Machine-learning estimates, not calculations

* cubic Nb₃Sn(110) with a δ-TaNi₃(010) overlayer: ML-estimated r2SCAN+rVV10 ideal work of separation 5.3 J/m^2
* cubic YPd₃(100) with a cubic AuZn(110) overlayer: ML-estimated r2SCAN+rVV10 ideal work of separation 3.2 J/m^2
* monoclinic Y₂Si₂O₇(110) with a cubic CaS(100) overlayer: ML-estimated r2SCAN+rVV10 ideal work of separation 0.8 J/m^2
* orthorhombic BiInO₃(010) with a tetragonal TaMoN(001) overlayer: ML-estimated r2SCAN+rVV10 (remark: this method failed a lab check: work of separation) ideal work of separation 1.8 J/m^2
* orthorhombic perovskite YScO₃(100) with a hexagonal Hf₅Si₃(10-10) overlayer: ML-estimated r2SCAN+rVV10 (remark: this method failed a lab check: work of separation) ideal work of separation 2.5 J/m^2
* orthorhombic SnS(100) with a hexagonal TlInS₂(0001) overlayer: ML-estimated r2SCAN+rVV10 ideal work of separation 0.3 J/m^2
* Pm-3n Mo3Ga(110) on Fm-3m CaSe(100): ML-estimated r2SCAN+rVV10 (remark: this method failed a lab check: work of separation) ideal work of separation 1.7 J/m^2
* Ce(001) deposited on La₂SiO₅(100): ML-estimated r2SCAN+rVV10 (remark: this method failed a lab check: a work of adhesion's change between two substrates) ideal work of separation 1.2 J/m^2
* trigonal La₂O₃(0001) with a rhombohedral La₂GeI₂(0001) overlayer: ML-estimated r2SCAN+rVV10 ideal work of separation 0.3 J/m^2
* tetragonal Hf₂Si(211) with a cubic Co₂MnGa(111) overlayer: ML-estimated r2SCAN+rVV10 ideal work of separation 4.5 J/m^2
* Pm-3m YPt3(111) on P63/mmc TaS2(0001): ML-estimated r2SCAN+rVV10 ideal work of separation 2 J/m^2
* Fm-3m Ag(111) on Pnma SrZrO3(010): ML-estimated r2SCAN+rVV10 (remark: this method failed a lab check: work of separation) ideal work of separation 0.9 J/m^2